Estimates, from a fitted model

# ML-estimated highest phonon frequency [cm⁻¹]; ML-estimated volume per atom [Å³/atom]; ML-estimated heat of formation [eV atom⁻¹]
Co2Mg5GaNd2O12 | 730 11.12 -2.8
WNiTiSr2O8 | 870 12.14 -2.8
Rb3W2Cl9 | 330 27.1 -1.6
NaPCO | 1900 17.92 -0.8
Rb2SCl6 | 380 27.2 -1.2
TlCr(SiS3)2 | 630 22.0 -0.8
GeW | 290 15.15 -0.01
PtK2Ge2 (P-3m1, #164) | 360 28.2 -0.41